Rough figures, taken from calculations and perturbed at random

1. monoclinic HfO2, N_i interstitial beside an extra, interstitial nitrogen atom: approximate HSE06 +4/+2 charge-state transition energy above the VBM 1.16 eV
2. 3C-SiC, B_C-P_Si complex: approximate HSE06 transition level above valence band (+1/0) 0.43 eV
3. HfZrO4 (Pc), single C atom replacing O and C on the O sublattice on neighbouring sites, an ordered alloy: approximate HSE06 (remark: the host may rearrange around C_O–C_O(+8); C_O–C_O(+8) may not be converged; the host may rearrange around C_O–C_O(+6); C_O–C_O(+6) may not be converged; a level of C_O–C_O may be missing) location of ε(+8/+6) above the valence band edge 1.52 eV